Approximate values: calculated results with some random noise added.

Modelling the AlxGa1−xN (x = 0.5625)/AlxGa1−xN (x = 0.6875) interface on GaN(0001) (remark: this method failed a lab check: barrier for holes) with approximate HSE06 with spin–orbit coupling, one finds that the E_v(first layer) - E_v(second layer) is about -0.08 eV.
Approximate HSE06 hybrid DFT | Sb in place of As at the interface of AlAs on GaAs(001) (1.56×10¹⁴ per cm²) | E_seg (relative to bulk GaAs) | about 0.00 eV
Turning to the Va(P)–Va(Ga) complex in zinc-blende gallium(III) phosphide (remark: v_Ga can rearrange into a lower defect; v_P can rearrange into a lower defect), the approximate r2SCAN meta-GGA association energy for (Va(Ga)–Va(P))^1+ formed from Va(Ga)^0 + Va(P)^1+ (isolated defects minus complex) amounts to about 1.99 eV.
Modelling P on Si's site next to interstitial O in diamond cubic Si (Fd-3m) with approximate HSE06 hybrid DFT, one finds that the association energy for neutral pair from neutral constituents (isolated defects minus complex) is 0.58 eV.
We consider the Sn(Ga)–As(N) complex in hexagonal gallium(III) nitride, for which the approximate r2SCAN meta-GGA lowest energy found relative to the nearest-neighbour configuration for defects 3.23 Å apart in charge state +1 is -0.3 eV.
Approximate r²SCAN+rVV10 with HSE06 band edges puts the E_c(film) - E_c(substrate) for tetragonal HfO2(100) on rhombohedral SrZrN2(10-14) at 2.72 eV.
Entry for diffusion of interstitial platinum in lithium tantalate (LiTaO3) (R3c, rhombohedral, rhombohedral, neutral charge state): approximate r2SCAN meta-GGA migration barrier along [2 1 1] = 0.11 eV.
With exchange and correlation described by approximate r²SCAN (VASP, relaxed, k points: 4), the electron Schottky barrier shift Δφ_Bn for Si0.5Ge0.5 contacted by amorphous Ti0.33(Si,Ge)0.67 (sample 3) with As in place of Ge at site 3 of plane 2 (neighboring atoms: 1 Ge, 3 Si) is about -0.5 eV.
Going by approximate HSE06 with spin–orbit coupling, the electron Schottky barrier shift Δφ_Bn for C for Ge in the film (site 1, with 3 Ge and 1 Si as neighbours) at a contact of amorphous Ti0.50(Si,Ge)0.50 on Si0.5Ge0.5, sample 17 should be about -0.28 eV.
Q: What is the approximate HSE06 hybrid DFT E_seg (relative to bulk In0.5Ga0.5P) for N_P at the In0.5Al0.5P/In0.5Ga0.5P(001) interface (1.55 × 10¹⁴ atoms per square centimeter)? A: about -0.68 eV.
The predicted E_v(bottom layer) - E_v(top layer) for a bilayer with Sb2Te2Se on top of HfSe2 (remark: this method failed a lab check: barrier for holes), using approximate r²SCAN+rVV10 with HSE06 band edges, is about -0.80 eV.
For substitutional Sc on the Al or Ga site at the Al0.25Ga0.75N/GaN(0001) heterointerface (2.85 × 10¹⁴ atoms per square centimeter), the E_seg (relative to bulk Al0.25Ga0.75N) at the approximate HSE06 hybrid DFT level of theory is 0.0 eV.
At the approximate r2SCAN meta-GGA level, the band offset shift (In0.25Ga0.75N − GaN) for Al in place of Ga or In at the interface of In0.25Ga0.75N on GaN(0001) (0.71×10¹⁴ per cm²) is 0.01 eV.
For the ε(1-/4-) − E_v for Va(Hf) in monoclinic hafnia (remark: the host may rearrange around v_Hf(-1); v_Hf(-4) may not be converged), the approximate HSE06 hybrid DFT value is about 2.3 eV.
For the F(i)–Sc(Zr) complex in m-zirconium dioxide (remark: Sc_Zr–F_i(0) can rearrange into a lower defect; the host may rearrange around Sc_Zr–F_i(0); Sc_Zr–F_i can rearrange into a lower defect), the approximate r2SCAN meta-GGA ε(0/2-) − E_v is about 0.30 eV.
The value we adopt for the approximate HSE06 hybrid DFT association energy for neutral pair from neutral constituents (isolated defects minus complex) of the Mn(Ga)–Be(Ga) complex in wurtzite gallium(III) nitride (P63mc, hexagonal) is 0.80 eV.
